| Crystal | Symmetry | Theory | 550 nm reflectance [%] |
|---|---|---|---|
| Ga7Si21Ni3Pt | P21/m | ML-r²SCAN | 49.2 |
| La3Al18Co7Cu2 | Immm | ML-r²SCAN | 48.6 |